Estimates from a network trained on simulations for known or invented materials (not simulated directly):

ML-r2SCAN, from the Fermi surface run on orthorhombic Al₄Pd (Pccm, orthorhombic) finished: average plasma frequency ω_p = 5.06 eV
ML-r2SCAN+rVV10 with HSE06 band edges run on I4̄3m Li₃NbO₄(100)/C2/m MnPS₃(001) junction finished: VBO (Li₃NbO₄ relative to MnPS₃) = -0.44 eV
ML-r²SCAN run on amorphous Fe59Ti41 oxide (remark: a learned potential made the glass) finished: total dielectric constant (electronic + ionic) = 22.0
ML-r2SCAN with HSE06 band edges run on AlGaN₂(101̄0) covered by ErH₂ (remark: this method failed a lab check; 4f levels left out) finished: electron Schottky barrier = 1.52 eV
ML-BEEF-vdW, on RPBE's structures run on (001) orthorhombic LaSn surface (Cmcm, orthorhombic) finished: OH adsorption energy (BEEF-vdW) = -1.71 eV
ML-r²SCAN run on orthorhombic Ba₂BiIrO₁₂Sr₄ (Cmmm, orthorhombic) finished: ion-clamped dielectric constant (r²SCAN) = 5.30
ML-HSE run on monoclinic Co₁₅La₆Pt₅Si₁₆Y₂ (C2/m, monoclinic) finished: estimated band gap E_g = 0.00 eV
ML-r2SCAN with HSE06's shift run on melt-quenched amorphous SrO/CaO/B₂O₃-doped HfO₂ (9.3 mol% SrO, 8.2 mol% CaO and 3.1 mol% B₂O₃) (remark: a learned potential made the glass; this method failed a lab check) finished: estimated Tauc bandgap E_g = 5.58 eV
ML-r2SCAN+rVV10 with HSE06 band edges run on I4̄2d MgGeP₂(001)/Fd3̄m Ge(111) junction finished: VBO (MgGeP₂ relative to Ge) = -1.01 eV
ML-r2SCAN with HSE06 band edges run on CaSn2O5 (Cmcm), F on O's site, in the growth that favours it most (remark: further charges may be stable) finished: midgap formation energy = -0.80 eV
ML-r²SCAN run on trigonal La₂Mg₃N₄ (P3m1, trigonal) finished: static k value = 29.7
ML-r2SCAN+rVV10 run on Fm3̄m Li₂O(111) with a P4̄m2 InGaAs₂(100) [zincblende (110)] overlayer (remark: this method failed a lab check) finished: ideal work of separation (W_sep) = 0.33 J/m²
ML-r2SCAN+rVV10 run on (101) tetragonal Bi₂SnTe surface (P4/nmm, tetragonal) finished: surface energy per unit area = 0.39 J/m²
ML-r2SCAN+rVV10 run on melt-quenched amorphous HfO₂-SiO₂-Ta₂O₅-ZrO₂ (31.2 mol% SiO₂, 11.8 mol% ZrO₂ and 7.5 mol% Ta₂O₅, balance HfO₂) (remark: a learned potential made the glass) finished: modulus of elasticity = 105 GPa
ML-r2SCAN+rVV10 run on Ag(111)/NaF(001) (remark: this method failed a lab check) finished: separation work = 0.36 J/m²
ML-r2SCAN+rVV10 run on Cmcm Hf₃AlN(001) with a Pm3̄m SmRh(100) overlayer, coincidence cell 2 (remark: this method failed a lab check) finished: ideal work of separation (W_sep) = 4.38 J/m²